Estimated by a model fitted to DFT

4H-SiC, vacancy-assisted diffusion of substitutional Ni on Si sites, charge state 0
functional: estimated r²SCAN
migration barrier: 4.53 eV